Machine-learning estimates, not calculations

Crystal & Space group & System & Method & Remark & Result \\
\hline
wurtzite AlN & - & one Mg atom in place of a host Al atom adjacent to a single C interstitial & ML-HSE06 & shallow levels aren't counted & (-2/-3) level measured from the valence band maximum 4.49 eV \\
C & Fd-3m & Mn on interstitial sites in charge state +2, diamond-cubic & ML-estimated r2SCAN & - & migration enthalpy 2.04 eV \\
h-BN & - & first-neighbour pair formed by W on the B sublattice and the V_N defect & surrogate HSE06 & - & binding energy (positive if they attract) (W_B(+2) + v_N(+1) → W_B–v_N(+3)) 0.67 eV \\
β-Si3N4 & - & nearest-neighbour pair of an extra Fe atom between lattice sites and substitutional Ge on the Si site & estimated HSE06 & - & binding energy (positive if they attract) (Ge_Si(0) + Fe_i(+1) → Ge_Si–Fe_i(+1)) 0.14 eV \\
monoclinic ZrO2 & P21/c & nearest-neighbor pair of interstitial O and an extra, interstitial Mn atom & estimated HSE06 & shallow levels aren't counted & transition level for +3/+2 relative to the VBM 1.44 eV \\
2H-MoS2 & - & single Ti atom replacing Mo with Ga at a site normally held by Mo as its nearest neighbour & ML-estimated HSE06 & - & defect-pair binding energy for Ga_Mo(-1) + Ti_Mo(-1) → Ga_Mo–Ti_Mo(-2) -0.06 eV \\
silicon & - & interstitial N beside a Co_i interstitial & ML-predicted HSE06 & shallow levels aren't counted & energy of the +1/0 transition above the valence band top 0.19 eV \\
α-quartz SiO2 & - & empty Si lattice site and an interstitial K atom on neighbouring sites & ML-HSE06 & shallow levels aren't counted & ε(0/-1) − E_V 3.03 eV \\
quartz-type GeO2 & - & carbon substituting for germanium paired with fluorine substituting for oxygen & ML-estimated HSE06 & - & binding energy of the complex formed via C_Ge(0) + F_O(+1) → C_Ge–F_O(+1) 1.41 eV \\
HfO2 & Pca21 & Fe substituting for Hf next to a Fe atom occupying a Hf site & ML-estimated HSE06 & shallow levels aren't counted & transition level for -1/-2 relative to the VBM 1.52 eV \\
bixbyite In2O3 & - & Li_i-O_i complex & ML-predicted HSE06 & - & binding energy with the Fermi level at mid-gap 0.28 eV \\
wurtzite ZnO & - & Bi on interstitial sites [+1] & surrogate HSE06 & - & migration barrier 0.93 eV \\
InGaZnO4 & P2/m & complex of the Ga monovacancy and P on the Ga sublattice at nearest-neighbour separation, an ordered alloy & ML-HSE06 & - & binding energy (positive if they attract) (Fermi level at the conduction band's bottom) 2.35 eV \\
zircon-type HfSiO4 & - & vacant Hf site as a nearest neighbour of the Lu_Hf substitutional defect & ML-predicted HSE06 & shallow levels aren't counted & -3/-5 ionization level above the VBM 2.52 eV \\
Hf0.5Zr0.5O2 in hafnia's polar orthorhombic form, with Hf and Zr in alternate (001) planes & - & extra Cr atom between lattice sites directly beside one Be atom in place of a host Hf atom & ML-HSE06 & - & binding energy (positive if they attract) (Be_Hf(-2) + Cr_i(0) → Be_Hf–Cr_i(-2)) 0.96 eV \\
beta-Ga2O3 & C2/m & extra, interstitial Cu atom beside substitutional Zr on the Ga sublattice & surrogate HSE06 & shallow levels aren't counted & (+2/0) level measured from the valence band maximum 3.59 eV \\
BeO & - & +1 state of I_O with a neighbouring V_O, wurtzite & surrogate r2SCAN & - & activation energy for migration 5.34 eV \\
wurtzite GaN & - & sodium interstitial beside a boron atom occupying a gallium site & ML-estimated HSE06 & - & reaction energy gain for B_Ga(0) + Na_i(+1) → B_Ga–Na_i(+1) 0.26 eV \\
tungstenite (WS$_2$) & No. 194 & complex formed by a vanadium interstitial and a Ti-on-W substitution & surrogate HSE06 & shallow levels aren't counted & (+/0) defect level above the top of the valence band 0.03 eV \\
rock-salt MgO & - & Al_Mg-Mg_O complex & ML-estimated HSE06 & - & defect-pair binding energy for Al_Mg(+1) + Mg_O(-2) → Al_Mg–Mg_O(-1) 1.91 eV \\
alpha-SnO & - & La_Sn substitutional defect directly beside one Be atom in place of a host Sn atom & ML-HSE06 & shallow levels aren't counted & location of ε(+1/-1) above the valence band edge 0.28 eV \\
YF3 & - & substitutional N on the F sublattice diffusing with a F vacancy in the +1 charge state, orthorhombic & ML-estimated HSE06 & - & long-range migration barrier 0.77 eV \\
α-Al2O3 & - & V_Al-V_Al complex & ML-estimated HSE06 & - & pair binding energy (v_Al(-3) + v_Al(-2) → v_Al–v_Al(-5)) -1.08 eV \\
diamond-cubic Ge & - & S on Ge's site next to Te on Ge's site & ML-HSE06 & - & binding energy (positive if they attract) (between neutral defects) 1.67 eV \\
4H-SiC & - & interstitial Ni atom in the first coordination shell of F occupying one C site & estimated HSE06 & - & binding energy (attraction positive) for F_C(+1) + Ni_i(0) → F_C–Ni_i(+1) 1.21 eV \\
zinc-blende CdTe & - & P_Cd-F_i complex & surrogate HSE06 & - & binding energy evaluated at the conduction band's bottom 0.13 eV \\
fluorite CaF2 & - & Mg_Ca-P_F complex & estimated HSE06 & shallow levels aren't counted & transition level above valence band (+2/+1) 3.75 eV \\
ZnSe & - & diffusing Ta interstitials in charge state +1, zinc-blende & estimated r2SCAN & - & migration barrier 1.18 eV \\
Cu2O & Pn-3m & As on O's site next to a vacancy of Cu & ML-HSE06 & - & binding energy of the pair in charge state +2 3.03 eV \\
Si2N2O & - & C_i carrying total charge 0, orthorhombic & ML-HSE06 & - & migration energy 1.96 eV \\
Pt & Fm-3m & H migration by the vacancy mechanism, fcc, on Pt's site, paired with a vacancy of Pt & estimated r2SCAN & - & migration barrier 0.59 eV \\
zinc-blende ZnS & - & Ag occupying one Zn site next to the I_S substitutional defect & surrogate HSE06 & - & binding energy (positive if they attract) (Ag_Zn(-1) + I_S(+1) → Ag_Zn–I_S(0)) 0.74 eV \\